Surrogate-model predictions

Q: What does ML-r2SCAN+rVV10 give for the W (100) [Pm-3n]/hexagonal ZrB₂ (11-20) interface?
A: The work of separation is 5.1 J/m².